Learned estimates of DFT results for possibly hypothetical materials (not first-principles results).

Mn(PF6)2 (I-42d)
functional: ML-r2SCAN+U and HSE06
static ε$_r$: 4.18